Crystal; Method; Remark; Predicted optical gap E_opt from Tauc extrapolation [eV]
a-SiLaTeON (20.4 at.% Si, 13 at.% La, 3.7 at.% Te, 52.8 at.% O and 10.1 at.% N); ML-r2SCAN with HSE06's shift; "a learned potential made the glass; this method failed a lab check"; 4.4
amorphous Si68P16Al16 oxide; ML-r2SCAN with HSE06's shift; "a learned potential made the glass; this method failed a lab check"; 7.4
a-Sb-Si-Te (24 at.% Si and 21 at.% Te, balance Sb); ML-r2SCAN with HSE06's shift; "a learned potential made the glass; this method failed a lab check"; 0.3
a-Se-Te-Ge (16 at.% Te and 13 at.% Ge, balance Se); ML-r2SCAN with HSE06's shift; "a learned potential made the glass; this method failed a lab check"; 1.3
amorphous Si16Te74Se10; ML-r2SCAN with HSE06's shift; "a learned potential made the glass; this method failed a lab check"; 0.8
a-Te-Ge-As (31 at.% Ge and 9 at.% As, balance Te); ML-r2SCAN with HSE06's shift; "a learned potential made the glass; this method failed a lab check"; 0.5
a-SiCaON (33.8 at.% Si, 8.4 at.% Ca, 21.4 at.% O and 36.4 at.% N); ML-r2SCAN with HSE06's shift; "a learned potential made the glass; this method failed a lab check"; 4.9
amorphous calcium niobium scandium oxide (Nb/(Ca+Nb+Sc) = 0.3, Sc/(Ca+Nb+Sc) = 0.06); ML-r2SCAN with HSE06's shift; "a learned potential made the glass; this method failed a lab check"; 4.8
a-Se-Te-Ge (32 at.% Te and 12 at.% Ge, balance Se); ML-r2SCAN with HSE06's shift; "a learned potential made the glass; this method failed a lab check"; 1.0
a-Ga-Te-Se-P (37 at.% Te, 19 at.% Se and 6 at.% P, balance Ga); ML-r2SCAN with HSE06's shift; "a learned potential made the glass; this method failed a lab check"; 1.1
amorphous Al65Si35 oxynitride with 31% N; ML-r2SCAN with HSE06's shift; "a learned potential made the glass; this method failed a lab check"; 5.1
amorphous Sn70Si19La11 oxide; ML-r2SCAN with HSE06's shift; "a learned potential made the glass; this method failed a lab check"; 3.1
amorphous Nb60Si40 oxide; ML-r2SCAN with HSE06's shift; "a learned potential made the glass; this method failed a lab check"; 4.4
a-Se-S-Ge (35 at.% S and 13 at.% Ge, balance Se); ML-r2SCAN with HSE06's shift; "a learned potential made the glass; this method failed a lab check"; 1.9
amorphous strontium tantalum oxide (Ta/(Sr+Ta) = 0.33); ML-r2SCAN with HSE06's shift; "a learned potential made the glass; this method failed a lab check"; 5.0
amorphous zirconium magnesium titanium oxide (Mg/(Zr+Mg+Ti) = 0.26, Ti/(Zr+Mg+Ti) = 0.06); ML-r2SCAN with HSE06's shift; "a learned potential made the glass; this method failed a lab check"; 4.8
amorphous As27Nb11Se62; ML-r2SCAN with HSE06's shift; "a learned potential made the glass; this method failed a lab check"; 1.4
a-BLaAlON (20.7 at.% B, 17 at.% La, 2.8 at.% Al, 56.4 at.% O and 3 at.% N); ML-r2SCAN with HSE06's shift; "a learned potential made the glass; this method failed a lab check"; 5.6
amorphous germanium zinc silicon indium oxide (Zn/(Ge+Zn+Si+In) = 0.3, Si/(Ge+Zn+Si+In) = 0.2, In/(Ge+Zn+Si+In) = 0.13); ML-r2SCAN with HSE06's shift; "a learned potential made the glass; this method failed a lab check"; 3.6
amorphous In48B27Li14Al11 oxide; ML-r2SCAN with HSE06's shift; "a learned potential made the glass; this method failed a lab check"; 3.3
amorphous hafnium tantalum silicon oxide (Ta/(Hf+Ta+Si) = 0.31, Si/(Hf+Ta+Si) = 0.14); ML-r2SCAN with HSE06's shift; "a learned potential made the glass; this method failed a lab check"; 5.0
a-Te-Sr-Se-In (30 at.% Sr, 22 at.% Se and 14 at.% In, balance Te); ML-r2SCAN with HSE06's shift; "a learned potential made the glass; this method failed a lab check"; 1.7
amorphous zinc tungsten germanium oxide (W/(Zn+W+Ge) = 0.22, Ge/(Zn+W+Ge) = 0.16); ML-r2SCAN with HSE06's shift; "a learned potential made the glass; this method failed a lab check"; 3.9
amorphous aluminum zirconium hafnium tellurium oxide (Zr/(Al+Zr+Hf+Te) = 0.3, Hf/(Al+Zr+Hf+Te) = 0.17, Te/(Al+Zr+Hf+Te) = 0.12); ML-r2SCAN with HSE06's shift; "a learned potential made the glass; this method failed a lab check"; 4.6